formula	method	remark	interface separation energy [J m⁻²]
hexagonal ScTe(10-13)/trigonal Sb2Te(0001) interface	ML-r2SCAN+rVV10	this method failed a lab check	1.07
tetragonal Pt2Si(101)/cubic Ca4Al6O13(100) interface	ML-r2SCAN+rVV10	this method failed a lab check	0.83
tetragonal GeO2(110)/monoclinic Ni5Ge3(100) interface	ML-r2SCAN+rVV10	this method failed a lab check	1.34
cubic ZrC(100)/orthorhombic Sr3SiO(010) interface	ML-r2SCAN+rVV10	this method failed a lab check	1.06